Calculated results with some random noise added

Crystal, Space group, Case, Method, Remark, Result
4H-SiC, -, Ti on Si's site next to a vacancy of Si, approximate HSE06, Ti_Si–v_Si can rearrange into a lower defect; v_Si can rearrange into a lower defect, binding energy (positive if they attract) (Ti_Si(0) + v_Si(-2) → Ti_Si–v_Si(-2)) 0.2 eV
zinc-blende ZnTe, -, Cl atom occupying a Te site next to the Te vacancy, approximate HSE06, the host may rearrange around Cl_Te–v_Te(-1); the host may rearrange around Cl_Te(-1); v_Te can rearrange into a lower defect, binding energy (Fermi level at the conduction band's bottom) 1.04 eV
La2O3, P-3m1, "Si migration by the interstitial mechanism, hexagonal, charge +4", approximate r2SCAN, "The lowest form's or the saddle's largest moves, in the smaller cell and then in HSE06, add up to over 0.8 Å, so HSE06's value is less sure", long-range migration barrier (within the (0 0 1) plane) 2.05 eV
zinc-blende CdTe, F-43m, nearest-neighbor pair of a H_i interstitial and gallium in place of one cadmium atom, approximate HSE06, -, binding energy associated with Ga_Cd(+1) + H_i(-1) → Ga_Cd–H_i(0) 1.2 eV
AlAs, F-43m, "diffusing Au interstitials carrying total charge +1, zinc-blende", approximate r2SCAN, -, diffusion barrier (in all three dimensions) 0.45 eV
monoclinic HfO2, -, S_O + V_O complex in the 0 charge state, approximate r2SCAN, -, hopping barrier for long-range diffusion (within the (1 0 0) plane) 2.86 eV
zinc-blende GaSb, F-43m, Be on Ga's site next to Si on Sb's site, approximate HSE06, -, binding energy (positive if they attract) (Fermi level at the conduction band's bottom) -0.32 eV
wurtzite GaN, P63mc, In at a Ga site paired with a N vacancy, approximate HSE06, -, transition level above valence band (+2/+1) -0.05 eV
TiC, Fm-3m, "Pd hopping via vacancies, rock-salt, on Ti's site, paired with a vacancy of Ti", approximate r2SCAN, "The search reached its limit of time before it had tried every likely hop, so a lower path is likelier than usual; The C atoms round a vacancy of Ti can bond to each other in many ways, of which a search meets only some", activation energy for migration (in all three dimensions) 6.04 eV
In2O3, Ia-3, "Br(i) carrying total charge -1, bixbyite", approximate r2SCAN, "In r2SCAN a form with the displaced host atom further from the guest, or the host further rearranged, lies up to 0.3 eV below the lowest compact form", kinetic barrier to long-range diffusion (in all three dimensions) 1.7 eV
α-Al2O3, -, nearest-neighbour configuration of the V_Al defect and the Hf-on-Al substitution, approximate HSE06, -, 0/-1 ionization level above the VBM 1.54 eV
beta-Ga2O3, -, Ti_Ga-V_Ga complex, approximate HSE06, v_Ga can rearrange into a lower defect, binding energy (positive if they attract) (Ti_Ga(+1) + v_Ga(-3) → Ti_Ga–v_Ga(-2)) 2.13 eV
β-Si3N4, -, Mg on Si's site, approximate HSE06, -, CBM-referenced depth of ε(-1/-2) 4.23 eV
cubic GaAs, -, single Mg atom replacing Ga paired with the Zn-on-Ga substitution at nearest-neighbour distance, approximate HSE06, Mg_Ga–Zn_Ga(-1) may not be converged, binding energy when E_F lies at the valence band's top 0.02 eV
zinc-blende InP, -, Mg_In substitutional defect paired with a single C atom replacing P at nearest-neighbour distance, approximate HSE06, the host may rearrange around C_P–Mg_In(+2), binding energy of the +2 complex -0.07 eV
α-quartz SiO2, -, complex of an empty Si lattice site and substitutional Sn on the Si site at nearest-neighbour separation, approximate HSE06, Sn_Si–v_Si(0) may not be converged; Sn_Si–v_Si can rearrange into a lower defect, E_B (neutral) 1.21 eV
MgO, Fm-3m, nearest-neighbor pair of Ti on the Mg site and a N_O substitution, approximate HSE06, -, neutral binding energy 3.67 eV
Si-I, -, complex of the Pt_Si substitutional defect and S on the Si sublattice at nearest-neighbour separation, approximate HSE06, -, +2/+1 charge-state transition energy above the VBM 0.15 eV
YOF, R-3m, "Y-site La with an adjacent Y vacancy with charge -3, rhombohedral", approximate r2SCAN, -, energy barrier for diffusion (excluding formation) (within the (0 0 1) plane) 3.51 eV
hexagonal GeO2, -, complex of Hf on the Ge site and Si at a Ge site, approximate HSE06, -, Fermi-level-dependent binding energy at mid-gap -0.05 eV
"Hf0.5Zr0.5O2 in hafnia's polar orthorhombic form, with Hf and Zr in alternate (001) planes", -, La_Hf-H_i complex, approximate HSE06, -, 0/-2 level relative to the VBM 3.54 eV
h-BN, P63/mmc, C replacing a B atom, approximate HSE06, -, energy of the 0/-1 transition above the valence band top 5.65 eV
CaF2, -, "Si(Ca) diffusing via V(Ca) in charge state 0, fluorite-type", approximate r2SCAN, -, migration barrier (in all three dimensions) 0.96 eV
diamond-cubic Ge, Fd-3m, substitutional Ga on the Ge site in the first coordination shell of substitutional Ga on the Ge site, approximate HSE06, Ga_Ge–Ga_Ge(0) may not be converged, binding energy (positive if they attract) (Ga_Ge(-1) + Ga_Ge(-1) + 2 h⁺ → Ga_Ge–Ga_Ge(0)) -0.24 eV
wurtzite AlN, -, B_Al-V_N pair, approximate HSE06, B_Al–v_N can rearrange into a lower defect, energy of the 0/-1 transition above the valence band top 5.22 eV
2H-MoS2, P63/mmc, substitutional Re on the Mo sublattice, approximate HSE06, the donor level of Re_Mo is probably too deep; at or just beyond a band edge in HSE06, (0/-1) level measured from the valence band maximum 1.84 eV
cubic BAs, F-43m, V_As-H_i pair, approximate HSE06, v_As–H_i(0) can rearrange into a lower defect; v_As–H_i can rearrange into a lower defect; v_As(0) can rearrange into a lower defect, neutral complex dissociation energy 3.99 eV
cubic GaP, -, O at a P site paired with Zn replacing a Ga atom, approximate HSE06, -, "binding energy, neutral complex from neutral partners 2.6 eV"
monoclinic ZrO2, -, complex of Sr replacing a Zr atom and Sr substituting for Zr, approximate HSE06, the host may rearrange around Sr_Zr–Sr_Zr(-2); the host may rearrange around Sr_Zr(0), stabilization energy of the pair in Sr_Zr(-2) + Sr_Zr(0) → Sr_Zr–Sr_Zr(-2) 0.72 eV
LaAlO3, -, "As interstitial, q = +3, rhombohedral", approximate r2SCAN, At the highest saddle the closed shell isn't the lowest electronic state, migration barrier (in all three dimensions) 1.38 eV
InGaZnO4, P2/m, "complex of hafnium substituting for indium and substitutional hafnium on the indium sublattice, an ordered alloy", approximate HSE06, -, binding energy in the neutral charge state 0.09 eV
bixbyite Sc2O3, -, F substituting for O paired with a H interstitial, approximate HSE06, -, binding energy with pair and constituents neutral 3.05 eV